Calculated results with some random noise added

| Crystal | Space group | Case | Theory | Remark | Result |
|---|---|---|---|---|---|
| gallium(III) nitride | - | pair made of a scandium-for-gallium substitution and a missing gallium atom (Sc_Ga–v_Ga) | approximate HSE06 | Sc_Ga–v_Ga can rearrange into a lower defect | binding energy (positive if they attract) (between neutral defects) 0.4 eV |
| gallium(III) phosphide | - | pair made of a magnesium-for-gallium substitution and a missing phosphorus atom (Mg_Ga–v_P) | approximate HSE06 | - | transition level above valence band (0/-1) 1.74 eV |
| 2H-molybdenum(IV) sulfide | No. 194 | pair made of a niobium-for-molybdenum substitution and a missing sulfur atom (Nb_Mo–v_S) | approximate HSE06 | - | binding energy (positive if they attract) (Nb_Mo(-1) + v_S(0) + h⁺ → Nb_Mo–v_S(0)) -0.02 eV |
| α-aluminium oxide | No. 167 | pair made of a nitrogen-for-oxygen substitution and a nitrogen-for-oxygen substitution (N_O–N_O) | approximate HSE06 | - | transition level above valence band (0/-1) 3.45 eV |
| alpha-quartz silicon dioxide | No. 154 | pair made of a boron-for-silicon substitution and a hafnium-for-silicon substitution (B_Si–Hf_Si) | approximate HSE06 | - | binding energy (positive if they attract) (B_Si(-1) + Hf_Si(0) → B_Si–Hf_Si(-1)) 0.16 eV |
| 4H-carborundum | No. 186 | pair made of a sulfur-for-carbon substitution and a scandium-for-silicon substitution (S_C–Sc_Si) | approximate HSE06 | at or just beyond a band edge in HSE06 | transition level above valence band (+1/-1) 3.46 eV |
| elemental silicon | - | pair made of a substitutional antimony dopant and the silicon self-interstitial (Sb_Si–Si_i) | approximate HSE06 | Sb_Si–Si_i(+1) is lower with its parts further apart | transition level above valence band (+2/+1) 0.87 eV |
| ordered Hf0.5Zr0.5O2 | No. 7 | pair made of a carbon-for-oxygen substitution and a hydrogen interstitial defect (C_O–H_i), an ordered alloy | approximate HSE06 | - | binding energy (positive if they attract) (C_O(+2) + H_i(+1) → C_O–H_i(+3)) 0.76 eV |
| HfO2 | Pca21 | N on O's site next to Si on Hf's site | approximate HSE06 | - | binding energy (positive if they attract) (N_O(-1) + Si_Hf(0) → N_O–Si_Hf(-1)) 0.29 eV |
| cubic Y2O3 | Ia-3 | Hf on Y's site next to a vacancy of O | approximate HSE06 | - | transition level above valence band (+2/+1) 3.73 eV |
| Ir | Fm-3m | Ag migration by the vacancy mechanism, fcc, on Ir's site, paired with a vacancy of Ir | approximate r2SCAN | - | migration barrier (in all three dimensions) 2.71 eV |
| m-zirconium oxide | - | pair made of an aluminum-for-zirconium substitution and a fluorine interstitial defect (Al_Zr–F_i) | approximate HSE06 | Al_Zr–F_i(0) can rearrange into a lower defect; Al_Zr–F_i can rearrange into a lower defect; the host may rearrange around F_i(0); F_i can rearrange into a lower defect | binding energy (positive if they attract) (Al_Zr(0) + F_i(0) → Al_Zr–F_i(0)) 2.05 eV |
| indium(III) phosphide | - | interstitial potassium diffusion, 1+ charge state | approximate r2SCAN | - | migration barrier (in all three dimensions) 1.26 eV |
| cubic scandium(III) oxide | No. 206 | pair made of a zirconium-for-scandium substitution and a hydrogen interstitial defect (Zr_Sc–H_i) | approximate HSE06 | - | transition level above valence band (+2/0) 3.37 eV |
| alpha-beryllia | - | pair made of a hydrogen interstitial defect and a hydrogen interstitial defect (H_i–H_i) | approximate HSE06 | - | transition level above valence band (0/-2) 6.6 eV |
| wurtzite ZnO | P63mc | Cu on Zn's site next to Sn on Zn's site | approximate HSE06 | - | binding energy (positive if they attract) (Cu_Zn(0) + Sn_Zn(+2) → Cu_Zn–Sn_Zn(+2)) 0.26 eV |
| cubic boron monoarsenide | - | pair made of a silicon-for-boron substitution and a silicon-for-boron substitution (Si_B–Si_B) | approximate HSE06 | - | transition level above valence band (+1/0) 2.01 eV |
| wurtzite AlN | P63mc | Ca on Al's site next to Ca on Al's site | approximate HSE06 | - | transition level above valence band (+2/+1) 0.23 eV |
| zinc-blende boron nitride | - | pair made of a carbon-for-boron substitution and an oxygen-for-nitrogen substitution (C_B–O_N) | approximate HSE06 | C_B–O_N(-3) has rearranged away from the named sites; some electrons of C_B–O_N(-3) may be the host's own | binding energy (positive if they attract) (C_B(-1) + O_N(-1) + e⁻ → C_B–O_N(-3)) 2.18 eV |
| GeO2 | P3121 | Cl migration by the interstitial mechanism, α-quartz, charge -1 | approximate r2SCAN | - | migration barrier (along [0 0 1]) 0.23 eV |
| 2H-tungsten(IV) selenide | - | pair made of a chlorine-for-selenium substitution and a rhenium-for-tungsten substitution (Cl_Se–Re_W) | approximate HSE06 | - | transition level above valence band (+1/0) 0.86 eV |
| rhombohedral lanthanum aluminum oxide | No. 167 | interstitial phosphorus diffusion, 1- charge state | approximate r2SCAN | r2SCAN's barrier changed by -0.32 eV from the smaller supercell to the larger, so it may not be converged in the cell's size | migration barrier (in all three dimensions) 1.19 eV |
| CuAu-I ordered In0.5Ga0.5As | No. 115 | pair made of a tin-for-indium substitution and a missing gallium atom (Sn_In–v_Ga), an ordered alloy | approximate HSE06 | Sn_In–v_Ga can rearrange into a lower defect; v_Ga can rearrange into a lower defect | binding energy (positive if they attract) (between neutral defects) 0.9 eV |
| bixbyite indium sesquioxide | No. 206 | pair made of a nitrogen-for-oxygen substitution and a tin-for-indium substitution (N_O–Sn_In) | approximate HSE06 | - | binding energy (positive if they attract) (N_O(-1) + Sn_In(+1) → N_O–Sn_In(0)) 0.1 eV |
| La2O3 | P-3m1 | S migration by the vacancy mechanism, hexagonal, on O's site, paired with a vacancy of O, charge 0 | approximate r2SCAN | At the highest saddle the closed shell isn't the lowest electronic state; In r2SCAN a state with 2 unpaired electrons is lower at the lowest form or the saddle, and no path was calculated in it | migration barrier (within the (0 0 1) plane) 3.01 eV |
| beta-gallia | - | pair made of an indium-for-gallium substitution and the oxygen self-interstitial (In_Ga–O_i) | approximate HSE06 | - | binding energy (positive if they attract) (In_Ga(0) + O_i(-2) → In_Ga–O_i(-2)) 0.18 eV |
| calcium difluoride | No. 225 | pair made of a lanthanum-for-calcium substitution and a missing calcium atom (La_Ca–v_Ca) | approximate HSE06 | at or just beyond a band edge in HSE06 | transition level above valence band (-1/-2) 9.48 eV |
| hafnium orthosilicate | No. 141 | pair made of an aluminum-for-silicon substitution and a fluorine-for-oxygen substitution (Al_Si–F_O) | approximate HSE06 | - | transition level above valence band (+1/0) -0.01 eV |
| cadmium(II) telluride | - | pair made of a sodium-for-cadmium substitution and a phosphorus-for-tellurium substitution (Na_Cd–P_Te) | approximate HSE06 | - | binding energy (positive if they attract) (Na_Cd(-1) + P_Te(-1) → Na_Cd–P_Te(-2)) -0.74 eV |
| Si2N2O | Cmc21 | B on Si's site next to interstitial H | approximate HSE06 | - | binding energy (positive if they attract) (B_Si(0) + H_i(+1) → B_Si–H_i(+1)) 0.36 eV |
| carbon | No. 227 | pair made of a substitutional germanium dopant and a substitutional magnesium dopant (Ge_C–Mg_C) | approximate HSE06 | - | transition level above valence band (-1/-2) 5.18 eV |
| cuprite (dicopper oxide) | - | pair made of a nitrogen-for-oxygen substitution and a nitrogen-for-oxygen substitution (N_O–N_O) | approximate HSE06 | - | binding energy (positive if they attract) (N_O(0) + N_O(0) → N_O–N_O(0)) 0.06 eV |